ML-r²SCAN gives BiGaSr₂ (space group No. 63) an average sound velocity of 2.17 km s⁻¹. ML-r2SCAN+rVV10 predicts that Ti₄ZrSr₅O₁₅ (space group No. 166) has an average sound velocity of 5.20 km s⁻¹. ML-r²SCAN gives In₈NbCa₂ (space group No. 38) an average sound velocity of 2.27 km s⁻¹. ML-r2SCAN+U predicts that CsRb₂Fe₃P₄O₁₄Cl (space group No. 2) has an average sound velocity of 2.89 km s⁻¹.